Surrogate-model predictions

formula, space group, system, theory, result
wurtzite AlN, P63mc, Ni on Al's site next to Zn on Al's site, ML-predicted DFT-HSE06, binding energy (positive if they attract) (Ni_Al(+1) + Zn_Al(0) → Ni_Al–Zn_Al(+1)) 0.18 eV
zincite (zinc oxide), -, N-Y pair (N(O)–Y(Zn)), ML-DFT-HSE06, binding energy (positive if they attract) (Fermi level at the conduction band's bottom) 0.68 eV
IGZO, P2/m, "Sn-Be pair (Sn(In)–Beᵢ), ordered alloy structure", ML-estimated DFT-HSE06, binding energy (positive if they attract) (Sn_In(+1) + Be_i(+2) → Sn_In–Be_i(+3)) -0.78 eV
3C-silicon carbide, -, I-vacancy pair (I(C)–Vac(C)), ML-DFT-HSE06, binding energy (positive if they attract) (I_C(+1) + v_C(+1) → I_C–v_C(+2)) 1.9 eV